These notes report only estimates from a machine-learned model of what the named methods would give, not calculations or measurements. Some random noise has been added.

In the case of a vacancy decorated with one C and three Ge on adjacent substitutional sites in silicon, the total association energy (energy released when the vacancy and all dopants come together, all species neutral) from surrogate HSE06 is 1.59 eV.
For an interstitial vanadium atom at the buried interface of HfC-covered SiGe(001) (remark: an idealized interface), surrogate r2SCAN gives the interfacial segregation energy (energy at the preferred interface site, taking the semiconductor interior as zero) as -2.6 eV.
We consider the first-neighbour pair formed by an extra Au atom between lattice sites and N at an interstitial site in β-Ga2O3, for which the surrogate HSE06 binding energy (neutral pair relative to its separate neutral parts, positive if bound) is 1.3 eV.
Applied to Sr(111) on Al-ended 211 MAX-type Ti2AlC(0001) with H impurities at 1.3e15 cm⁻² between them (remark: this method has passed no lab check, and failed one on pairs that react), surrogate r2SCAN+rVV10 gives the relaxed work of separation (cost per unit area of detaching the film, with the impurity on the more favourable face) as about 0.8 J/m².
According to surrogate r2SCAN+rVV10, the relaxed separation energy per unit area for Nb(110) deposited over a sheet density of 1.3e15 S atoms per cm² on YF3(010) (β-YF3 structure) (remark: this method failed a lab check: a work of adhesion's change between two substrates) equals 0.5 J/m2.
For one Au atom in an interstitial position and substitutional As on the O site in adjacent positions in the La2O3 lattice, we find the surrogate HSE06 pair stabilization energy (energy saved by combining two neutral defects into a neutral complex) to be 1.3 eV.
In surrogate HSE06, the pairwise binding energy associated with interstitial Al directly beside one Fe atom in place of a host Ti atom in anatase TiO2 (remark: all defects neutral) is about 3.97 eV.
Evaluating the pair binding strength (energy by which the neutral pair lies below its separate neutral constituents) for the Nb interstitial next to a single P atom replacing O in HfO2 (Pca21) with surrogate HSE06 gives about 4.3 eV.
What does surrogate r2SCAN give for the relaxed separation energy per unit area of a film of Co(0001) on MgWO4(010) (wolframite structure) with 4.4 atoms of F per square nanometre at the interface (remark: not checked against measurements)? about 0.62 J/m2.
For the pairwise binding energy of interstitial H immediately neighbouring the B_Si substitutional defect in SiGe, ordered as zinc blende (the real alloy is random) (remark: all defects neutral), surrogate HSE06 yields 1.6 eV.
For a system consisting of the V3Si (A15)/Ge(110) interface with Sb substituting for Ge (remark: an idealized interface), the surrogate r2SCAN segregation energy (dopant energy at the best interface site minus that inside the semiconductor) is -1.5 eV.
For a complex of a single Mn interstitial and the Mo_i defect at nearest-neighbour separation in wurtzite GaN, the neutral complex binding energy expected from surrogate HSE06 is 1.5 eV.
Note that the surrogate r2SCAN separation energy per unit area (after relaxation, impurity kept on the side that minimizes the energy) for Sn(100) bonded to Mo2N(101) (anti-anatase structure) with 10.5 S atoms per square nanometre in between (remark: not checked against measurements) is 0.64 J/m2.
At the surrogate r2SCAN level, the separation energy per unit area (after relaxation, impurity kept on the side that minimizes the energy) for Al(111) on MgB-ended MgB2(10-14) (aluminium diboride structure) with Cl at an areal density of 12.6 nm^-2 where the two meet (remark: not checked against measurements) is 1.40 J/m2.
This section concerns the interface between Nb(110) and YB-ended YB2(11-21) (aluminium diboride structure) containing 3.1e14 atoms/cm² of N (remark: this method has passed no lab check, and failed one on pairs that react), whose relaxed interfacial work of separation in surrogate r2SCAN+rVV10 is 3.4 J/m².
The surrogate r2SCAN+rVV10 functional places the relaxed adhesion energy (work per area to split the interface, minimized over which surface keeps the impurity) for NiAl(110)/rock salt-type ZrC(001) with 9.0e14 atoms/cm² of Zr between film and substrate (remark: this method has passed no lab check, and failed one on pairs that react) at about 3.2 J/m².
Density functional theory with surrogate r2SCAN puts the interfacial dopant segregation energy for B occupying one Si site at the Fe3Si/Si(111) interface (remark: an idealized interface) at about -0.2 eV.
For reference, the surrogate r2SCAN+rVV10 relaxed work of adhesion for B-ended ScB2(11-21) (aluminium diboride structure) covered first with a sheet density of 4.8e14 F atoms per cm² and then with W(110) (remark: this method has passed no lab check, and failed one on pairs that react) is 2.54 J/m².
